Machine-learning estimates, not calculations

We ran estimated r2SCAN on interstitial Zn atoms in the 0 charge state in SiC (3C) and found that its long-range migration barrier is 1.49 eV.